Q: What does ML-DFT-r2SCAN give for the Co3Sc2Si (01-12) surface (R-3m)?
A: The surface energy is 2.05 J/m2.

Q: What does ML-r2SCAN+rVV10 give for C9H18S2Te (P21)?
A: The estimated band gap is 3.19 eV.

Task: estimate the ML-r2SCANh result for Zn3Ga10Ge3P16 (P42/nmc).
Answer: electronic permittivity 9.1

Q: What does ML-DFT-r2SCAN give for calcium stannate (P3)?
A: The hole mass is 8.8 m_e.

Task: estimate the ML-DFT-HSE06 result for calcium tungstate (I41/a).
Answer: estimated band gap 5.76 eV

Task: estimate the ML-r2SCAN+rVV10 with HSE06 band edges result for Pt3Sn(111) on TiO2(101) (anatase structure).
Answer: electron barrier 0.37 eV

Task: estimate the ML-r2SCAN+rVV10 with HSE06 band edges result for InGaN2(100) [wurtzite (11-20)] covered by Cu3Al(100) (remark: this method failed a lab check).
Answer: electron barrier 0.01 eV

Q: What does ML-r2SCAN, quasi-harmonic to first order give for Sn(CO3)2 (P21/c)?
A: The mean linear thermal expansion at 300 K by r2SCAN is 8.9 10⁻⁶/K.

Task: estimate the ML-r2SCAN+rVV10 result for PrY2Se3 (C2/m).
Answer: plasma frequency 5.14 eV

Task: estimate the ML-DFT-HSE06 result for the MgCa3Ra2Ba6Se12 (20-21) surface (P63/mmc) (from the bulk band edges).
Answer: ionization energy 4.68 eV

Task: estimate the ML-r2SCAN with HSE06 band edges result for Mo2C on SiGe(110) (remark: this method failed a lab check).
Answer: electron barrier 0.61 eV

Task: estimate the ML-r2SCAN+rVV10 result for non-crystalline Al0.45La0.38Zr0.17Ox (remark: a learned potential made the glass).
Answer: density 4.96 g/cm³

Task: estimate the ML-r2SCAN+rVV10 result for InCuSeS (Cc) (at T = 300 K).
Answer: isotopically pure lattice thermal conductivity 6.6 W/(m K)

Q: What does ML-r2SCAN+rVV10 with HSE06 band edges give for F-43m YPtSb(110) on Fm-3m KCl(110)?
A: The valence offset (film less substrate) is 5.31 eV.

Task: estimate the ML-DFT-r2SCAN result for non-crystalline hafnium silicon oxynitride (Hf0.85Si0.15O1.556N0.296) (remark: a learned potential made the glass).
Answer: static dielectric constant 18.1

Q: What does an ML model of the study of a defect (r2SCAN, against HSE06's band edges) give for interstitial Rh in Sr10MgCdO12 (P1) (remark: further charges may be stable)?
A: The defect's formation energy in mid-gap, under the growth that favours it is 4.04 eV.